Estimated by a model fitted to DFT

estimated r2SCAN+rVV10 gives HfW2(111) (Fd-3m) on CdCl2(0001) (R-3m) (remark: this method failed a lab check: work of separation) an interfacial work of separation of 1.08 J m⁻².
estimated r2SCAN+rVV10 gives Pnma ThSe2(101) on F-43m ZnTe(110) an interfacial work of separation of 0.45 J m⁻².
estimated r2SCAN+rVV10 predicts that Fm-3m LiF(100) on R-3m MgAl2Se4(0001) has an interfacial work of separation of 0.22 J m⁻².
estimated r2SCAN+rVV10 gives Cu2CdGeTe4(110) (I-42m) on KDyS2(10-14) (R-3m) an interfacial work of separation of 0.51 J m⁻².
estimated r2SCAN+rVV10 gives B13C2(0001) (R-3m) on YB6(111) (Pm-3m) an interfacial work of separation of 3.37 J m⁻².
estimated r2SCAN+rVV10 predicts that Pnma ZrPtGe(100) on P63/mcm Ti5Si3(10-10) has an interfacial work of separation of 3.87 J m⁻².
estimated r2SCAN+rVV10 gives Ti5Si3(10-11) (P63/mcm) on Fe(110) (Im-3m) an interfacial work of separation of 4.17 J m⁻².
estimated r2SCAN+rVV10 predicts that Y2C3(100) (I-43d) on NdS2(010) (P21/c) (remark: this method failed a lab check: work of separation) has an interfacial work of separation of 2.33 J m⁻².
estimated r2SCAN+rVV10 gives W(100) (Im-3m) on In2Ge2O7(110) (C2/m) (remark: this method failed a lab check: work of separation) an interfacial work of separation of 3.05 J m⁻².
estimated r2SCAN+rVV10 gives Pd(111) (Fm-3m) on InBi(102) (P4/nmm) an interfacial work of separation of 2.41 J m⁻².
estimated r2SCAN+rVV10 gives BaO(100) (Fm-3m) on PbI2(0001) (P63mc) [4H polytype] an interfacial work of separation of 0.24 J m⁻².
estimated r2SCAN+rVV10 gives BaSnO3(100) (Pm-3m) on FeP2(101) (Pnnm) an interfacial work of separation of 1.62 J m⁻².
estimated r2SCAN+rVV10 predicts that P63/mmc La(0001) on P-3m1 Ni2In3(01-11) has an interfacial work of separation of 2.29 J m⁻².
estimated r2SCAN+rVV10 gives Ag(110) (Fm-3m) on Ag3PO4(100) (P-43n) (remark: this method failed a lab check: work of separation) an interfacial work of separation of 1.5 J m⁻².
estimated r2SCAN+rVV10 predicts that AgGaSe2(101) (I-42d) on Li2Te(110) (Fm-3m) has an interfacial work of separation of 0.59 J m⁻².
estimated r2SCAN+rVV10 predicts that V3S(110) (I-42m) on VB(010) (Cmcm) has an interfacial work of separation of 4.15 J m⁻².